Surrogate-model predictions

When the hexagonal Sr(10-11)/fcc Pd(111) interface is calculated with surrogate r2SCAN+rVV10, the work of separation is 2.9 J/m2. When Pd(111) on top of orthorhombic perovskite-type LaScO3(010) is calculated with surrogate r2SCAN+rVV10 (remark: this method failed a lab check: a work of adhesion's change between two substrates), the work of separation is 1.4 J/m2. We ran surrogate r2SCAN+rVV10 on the cubic MgAu(100)/orthorhombic FeAl6(001) interface and found that its work of separation is 2.5 J/m2. We ran surrogate r2SCAN+rVV10 on the hexagonal TiSe(10-10)/InSe(0001) [P63/mmc] interface (remark: this method failed a lab check: work of separation) and found that its work of separation is 0.3 J/m2.